Estimates, from a fitted model

For each compound: ML-estimated thermal conductivity [W/(m K)]; ML-estimated Debye temperature θ_D [K]; ML-estimated formation enthalpy per atom [eV/at.]
KPt2Se3 | 2.18 150 -0.63
Ba2Be2Sb3 | 1.67 229 -0.69
CePt4P12 | 8.8 400 -0.71
AgAsSe | 0.56 168 -0.09
Ba3Tb4As6Al6O27 | 1.67 361 -2.91
Ba3Y2O5Cl2 | 1.87 308 -3.41
potassium thioantimonite (R3c) | 0.99 192 -1.14
AlFO | 25.0 828 -3.73
CsNa2I3 | 0.67 132 -1.58
RbZnCl3 (Pm-3m) | 1.28 243 -1.83
HgSnAs2 | 2.86 202 -0.03
Cs5CuAg3I6Br4 | 0.214 102 -1.23
SnGaSe3 | 1.20 187 -0.55
As2PSe4 | 1.17 164 -0.14
cesium tantalate | 3.24 264 -2.87
germanium dichloride | 1.57 184 -0.91